None of the values below was calculated or measured; each is a machine-learned estimate of what the named method would yield. Some random noise has been added.

[surrogate r2SCAN+rVV10] The relaxed separation work for a film of Al3Sc(111) on YOF(0001) with 6.9 atoms of H per square nanometre at the interface (remark: this method failed a lab check: a work of adhesion's change between two substrates) is about 0.4 J m-2.
Our surrogate r2SCAN+rVV10 estimate of the impurity-modified work of separation for Ta2C(01-12) coated with Ru(0001), with 2.2e14 H atoms per square centimetre at the boundary (remark: this method has passed no lab check, and failed one on pairs that react) is 4.3 J m-2.
The E_bind (energy cost of separating the pair) for neutral defects for the complex formed by a Ti interstitial defect and a La-on-Si substitution in 3C-SiC, according to surrogate HSE06, is 2.63 eV.
Note that the surrogate HSE06 binding energy (positive if they attract) (between neutral defects) for Br on Si's site next to interstitial Hf in diamond cubic Si (Fd-3m) is 2.07 eV.
Note on an interface between NbAl3 and Si(111) containing one C atom in place of a host Si atom (remark: an idealized interface): interfacial segregation energy (energy at the preferred interface site, taking the semiconductor interior as zero) with surrogate r²SCAN is -1.04 eV.
If you need the pairing energy (positive = bound) for neutral pair from neutral constituents for the Cd-vacancy pair (Cd_B–V_As) in zinc-blende BAs, surrogate HSE06 gives 3.7 eV.
Entry for a defect pair of a Cu atom occupying a Zr lattice site and a Li atom occupying a Zr lattice site in ZrSiO₄ (I4₁/amd): surrogate HSE06 binding energy (positive if they attract) (between neutral defects) = 0.4 eV.
At the surrogate r2SCAN+rVV10 level, the relaxed adhesion energy (work per area to split the interface, minimized over which surface keeps the impurity) for an overlayer of CuZn(110) on Ni2B(101) with a sheet density of 9.4e14 S atoms per cm² at the buried interface (remark: this method has passed no lab check, and failed one on pairs that react) is about 1.3 J m-2.
For a system consisting of an Ag–P defect pair (Ag_Cd–P_Te) in zinc-blende CdTe (F-43m), the surrogate HSE06 binding energy (positive if they attract) (between neutral defects) is -0.1 eV.
What does surrogate r²SCAN give for the dopant segregation energy (positive if the dopant prefers the semiconductor interior to every interface site) of the NiSi2 (fluorite type)/Si(110) interface with one H atom in an interstitial position (remark: an idealized interface)? -0.7 eV.
Q: What is the surrogate r²SCAN work of adhesion (energy per area to part the interface into relaxed surfaces, leaving the impurity where the energy is lower) for the Co(0001)/CeO2(111) interface with a sheet density of 1.2e15 C atoms per cm² (remark: not checked against measurements)? A: 0.9 J m-2.
The bulk-to-interface transfer energy (dopant energy at the best interface site minus that in the semiconductor) for P substituting for Si where Os meets Si(110) (remark: an idealized interface), according to surrogate r²SCAN, is -0.36 eV.
Here the relaxed adhesion energy (work per area to split the interface, minimized over which surface keeps the impurity) for Co(0001) bonded to CeO2(111) with 2.6 O atoms per square nanometre in between (remark: this method failed a lab check: a work of adhesion's change between two substrates) is given by surrogate r2SCAN+rVV10 as 1.4 J m-2.
Surrogate r²SCAN | substitutional Be on the Ge site at the boundary between Ge(111) and a film of Pd2Si (remark: an idealized interface) | minimum segregation energy (interface minus semiconductor interior, at the most favourable site) | -0.8 eV
Evaluating the segregation energy for a single C interstitial where IrGe meets Si(111) (remark: an idealized interface) with surrogate r²SCAN gives -1.4 eV.
For Mg(0001) in contact with B-terminated MgB2(0001) across an interface containing Mn at a coverage of 3/4 ML (remark: this method has passed no lab check, and failed one on pairs that react), the work of separation (relaxed, with the impurity staying on whichever surface gives the lower energy) expected from surrogate r2SCAN+rVV10 is about 2.95 J m-2.
System: the Co interstitial at the Si(001) face beneath a layer of Nb3Ge (remark: an idealized interface); functional: surrogate r²SCAN; segregation energy (negative when the best interface site is more stable than a site inside the semiconductor): -2.0 eV.
Using surrogate r2SCAN+rVV10, we find that the relaxed work of separation for an overlayer of Bi(0001) on tungsten carbide-structured TaN(10-10) with a sheet density of 7.9e14 S atoms per cm² at the buried interface (remark: this method has passed no lab check, and failed one on pairs that react) is about 0.41 J m-2.
